Surrogate-model predictions

| formula | space group | case | theory | result |
|---|---|---|---|---|
| α-Al2O3 | - | Fe atom occupying an Al site paired with Ga substituting for Al | ML-HSE06 | neutral-state association energy 0 eV |
| HfO2 | Pca21 | Zr at a site normally held by Hf and Lu at a site normally held by Hf side by side | ML-estimated HSE06 | E_B (neutral) -0.01 eV |
| wurtzite GaN | - | Ca on Ga's site next to Sc on Ga's site | ML-estimated HSE06 | pair binding energy (Ca_Ga(+1) + Sc_Ga(0) → Ca_Ga–Sc_Ga(+1)) 0.07 eV |
| bixbyite In2O3 | Ia-3 | H_i interstitial beside a Mo_In substitution | surrogate HSE06 | binding energy evaluated at the conduction band's bottom -0.28 eV |
| 4H-SiC | P63mc | Sb on Si's site next to a vacancy of Si | ML-estimated HSE06 | complex binding energy, Sb_Si(+1) + v_Si(-2) → Sb_Si–v_Si(-1) 1.29 eV |
| silicon | - | single Mn interstitial next to an extra H atom between lattice sites | ML-predicted HSE06 | equilibrium binding energy at the valence band's top 0.57 eV |
| α-quartz SiO2 | - | interstitial Cr next to interstitial Cu | surrogate HSE06 | association energy for Cr_i(+2) + Cu_i(+1) → Cr_i–Cu_i(+3) -1.53 eV |
| h-BN | P63/mmc | nearest-neighbour pair of substitutional Sr on the B site and substitutional Sr on the B site | estimated HSE06 | binding energy evaluated at the valence band's top 2.17 eV |